Machine-learning estimates, not calculations

Crystal	Space group	System	Theory	Remark	Result
bulk 2H-MoS2	-	P on Mo's site next to Re on Mo's site	ML-estimated HSE06	shallow levels aren't counted	(0/-1) level measured from the valence band maximum 1.41 eV
β-Si3N4	P63/m	N vacancy beside Hf in place of one Si atom	ML-HSE06	-	pair binding energy (Hf_Si(0) + v_N(0) → Hf_Si–v_N(0)) 1.78 eV
zinc-blende GaAs	-	nearest-neighbor pair of a Cl_i interstitial and Li in place of one Ga atom	ML-HSE06	-	binding energy (positive if they attract) (between neutral defects) 1.91 eV
α-quartz SiO2	P3221	aluminum in place of one silicon atom paired with a hydrogen atom at an interstitial site	ML-predicted HSE06	-	charge-conserving binding energy for Al_Si(0) + H_i(+1) → Al_Si–H_i(+1) 0.51 eV